These calculated values have been blurred a little, so none is exact.

Note on 1L-PbI2/1L-MoTe2 (remark: this method failed a lab check: barrier for holes): ΔEv (MoTe2 relative to PbI2) with approximate r2SCAN+rVV10 with HSE06 band edges is about 1.7 eV.
System: O hopping between interstitial positions in zinc blende InP (q = 0); functional: approximate DFT (r2SCAN); three-dimensional migration energy: 1.90 eV.
Estimated association energy (neutral pair from neutral constituents, energy released on pairing) for the Na(Zn)–Zn(i) center in wurtzite ZnO (remark: Na_Zn–Zn_i(+1) has rearranged away from the named sites; a level of Na_Zn may be missing) (approximate hybrid DFT (HSE06)): about 5.17 eV.
Applied to 1L-BN/1L-In2Se3-tet (remark: this method failed a lab check: barrier for holes), approximate r2SCAN+rVV10 with HSE06 band edges gives the ΔEv (In2Se3-tet relative to BN) as 1.1 eV.
When Zr3Cu4Si2 on 4H-SiC(000-1) (remark: this method failed its lab check) is treated with approximate r2SCAN with HSE06 band edges, the Schottky barrier Φn is 0.80 eV.
For Ga migration by the vacancy mechanism in Co (P63/mmc, hcp, on Co's site, paired with a vacancy of Co), we find the approximate DFT (r2SCAN) Qd to be about 2.5 eV.
Approximate hybrid DFT (HSE06) predicts the association energy (Vac(O)^{-1} + Vac(O)^{0} ⇌ (Vac(O)–Vac(O))^{-1}, energy released on pairing) for a vacancy of O next to a vacancy of O in cubic Y2O3 (Ia-3) to be about -0.04 eV.
The approximate DFT (r2SCAN) most negative segregation energy for the Pd host with P solute at T = 400 K is about -2.13 eV.
According to approximate hybrid DFT (HSE06), the highest solute-jump saddle-point energy Esp for vacancy-assisted diffusion of substitutional C on O sites in polar orthorhombic HfO2 (q = 0) equals 1.47 eV.
Method: approximate DFT (r2SCAN); property: three-dimensional migration energy; structure: Ga migration by the vacancy mechanism in CaF2 (Fm-3m, fluorite-type, on Ca's site, paired with a vacancy of Ca, charge -1); value: 1.3 eV.
Using approximate hybrid DFT (HSE06), we find that the impurity segregation energy (interface minus bulk Al0.25Ga0.75As) for a substitutional Sc impurity (Al or Ga site) at the Al0.25Ga0.75As/GaAs(001) interface (sheet concentration of 1.56×10¹⁴ atoms/cm²) is about 0.0 eV.
The predicted ε(−1/0) − Ev for the C(O)–Ge(Si) center in α-quartz SiO2 (P3221) (remark: C_O–Ge_Si can rearrange into a lower defect), using approximate hybrid DFT (HSE06), is 4.8 eV.
